Machine-learning estimates, not calculations

| crystal | method | remark | result |
|---|---|---|---|
| Fe (110)/NiSi₂ (110) | surrogate r2SCAN+rVV10 | this method has passed no lab check, and failed one on pairs that react | separation work 3.75 J/m² |
| cubic Fe (110)/cubic Rb₂PbCl₆ (111) stack | surrogate r2SCAN+rVV10 | this method failed a lab check: work of separation | ideal work of separation (W_sep) 1.9 J/m² |
| Fm-3m LaH2(111) on I41/a CaZnF4(001) | surrogate r2SCAN+rVV10 | this method failed a lab check: work of separation | ideal work of separation (W_sep) 0.94 J/m² |
| cubic BaNbO₃ (110)/orthorhombic P (010) stack | surrogate r2SCAN+rVV10 | this method failed a lab check: work of separation | ideal work of separation (W_sep) 0.59 J/m² |
| Ce (111)/LiTaO₃ (112̄0) | surrogate r2SCAN+rVV10 | this method failed a lab check: a work of adhesion's change between two substrates | separation work 1.98 J/m² |
| cubic Fe (110)/hexagonal Ti (0001) stack | surrogate r2SCAN+rVV10 | - | ideal work of separation (W_sep) 5.34 J/m² |
| Pnma Cr3C2(001) on Pnma SrRuO3(010) | surrogate r2SCAN+rVV10 | - | ideal work of separation (W_sep) 4.97 J/m² |
| α-BaCu₂S₂ (001)/monoclinic Y₂SiO₅ (111̄) stack | surrogate r2SCAN+rVV10 | - | ideal work of separation (W_sep) 1.32 J/m² |